Surrogate-model predictions

ML-estimated r2SCAN+rVV10 predicts that NaTl-type LiGa (100) grown on rhombohedral Ca2AsI (10-14) (remark: this method failed a lab check: work of separation) has an ideal work of separation of 0.84 J m-2.
ML-estimated r2SCAN+rVV10 gives trigonal CaMg2Bi2 (0001) grown on half-Heusler LiZnP (110) an ideal work of separation of 0.94 J m-2.
ML-estimated r2SCAN+rVV10 predicts that fcc Al (100) grown on L12 ThRh3 (111) has an ideal work of separation of 3.77 J m-2.
ML-estimated r2SCAN+rVV10 predicts that Pm-3m BaNbO3(100) on Pnma SrZrO3(101) (remark: this method failed a lab check: work of separation) has an ideal work of separation of 2.89 J m-2.
ML-estimated r2SCAN+rVV10 gives F-43m BP(111)B on P63/mmc AgAlO2(10-10) an ideal work of separation of 1.04 J m-2.
ML-estimated r2SCAN+rVV10 predicts that La(001) on Na2O(110) (antifluorite structure) (remark: this method failed a lab check: a work of adhesion's change between two substrates) has an ideal work of separation of 1.36 J m-2.
ML-estimated r2SCAN+rVV10 predicts that hexagonal LaCu2 (10-10) grown on orthorhombic Cu3Sn (021) has an ideal work of separation of 2.59 J m-2.
ML-estimated r2SCAN+rVV10 gives fcc Cu (110) grown on orthorhombic Ti9Se2 (010) an ideal work of separation of 2.44 J m-2.
ML-estimated r2SCAN+rVV10 gives L10 NbIr (100) grown on cubic TiRu (111) an ideal work of separation of 5.29 J m-2.
ML-estimated r2SCAN+rVV10 gives P6/mmm NdGa2(10-12) on P63/mmc GaS(0001) (remark: this method failed a lab check: work of separation) an ideal work of separation of 0.77 J m-2.
ML-estimated r2SCAN+rVV10 gives tetragonal Ca4As2O (001) grown on cubic AgBr (100) an ideal work of separation of 1.04 J m-2.
ML-estimated r2SCAN+rVV10 gives L10 NbIr (100) grown on fluorite-type NiSi2 (111) an ideal work of separation of 3.98 J m-2.
ML-estimated r2SCAN+rVV10 gives fcc Cu (110) grown on cubic TiPtGe (110) (remark: this method failed a lab check: work of separation) an ideal work of separation of 3.36 J m-2.
ML-estimated r2SCAN+rVV10 predicts that TiO2 (101) (I41/amd) grown on columbite CaNb2O6 (100) has an ideal work of separation of 0.76 J m-2.
ML-estimated r2SCAN+rVV10 gives orthorhombic AlO2H (100) grown on hexagonal MgTe (10-10) an ideal work of separation of 0.33 J m-2.
ML-estimated r2SCAN+rVV10 gives scheelite-type CaZnF4 (112) grown on ε-GaSe (0001) an ideal work of separation of 0.34 J m-2.
ML-estimated r2SCAN+rVV10 predicts that hcp Tl (0001) grown on hexagonal BaAgSb (0001) (remark: this method failed a lab check: work of separation) has an ideal work of separation of 0.89 J m-2.
ML-estimated r2SCAN+rVV10 gives the interface between W (110) and polar orthorhombic hafnia-structured ZrO2 (210) (remark: this method failed a lab check: a work of adhesion's change between two substrates) an ideal work of separation of 1.81 J m-2.
ML-estimated r2SCAN+rVV10 gives Al3Sc(111) on MoSi-ended Mo3Si(001) (A15 structure) (remark: this method has passed no lab check, and failed one on pairs that react) an ideal work of separation of 3.16 J m-2.
ML-estimated r2SCAN+rVV10 predicts that WC-type MoP (0001) grown on orthorhombic ZrGe2 (010) has an ideal work of separation of 4.78 J m-2.
ML-estimated r2SCAN+rVV10 predicts that 1T-PtTe2 (0001) grown on tetragonal CuInSe2 (101) (remark: this method failed a lab check: work of separation) has an ideal work of separation of 0.37 J m-2.
ML-estimated r2SCAN+rVV10 predicts that hexagonal Pm (0001) grown on zinc-blende ZnTe (100) (remark: this method failed a lab check: work of separation) has an ideal work of separation of 1.94 J m-2.
ML-estimated r2SCAN+rVV10 gives cubic GaP (100) grown on antiperovskite K3OI (100) an ideal work of separation of 1.96 J m-2.
ML-estimated r2SCAN+rVV10 predicts that monoclinic NbSe3 (10-1) grown on hexagonal Zn (0001) has an ideal work of separation of 0.43 J m-2.